These calculated values have been blurred a little, so none is exact

We ran approximate r2SCAN on diffusing W interstitials [+6] in rutile GeO2 (remark: r2SCAN's barrier changed by -0.87 eV from the smaller supercell to the larger, so it may not be converged in the cell's size; In r2SCAN a form with the displaced host atom further from the guest, or the host further rearranged, lies up to 0.9 eV below the lowest compact form) and found that its migration barrier (along [0 0 1]) is 1.37 eV.

When Ni atom at an interstitial site with charge +1 in zinc-blende InP (unpaired electrons: 1) is calculated with approximate r2SCAN, the long-range migration barrier (in all three dimensions) is 0.61 eV.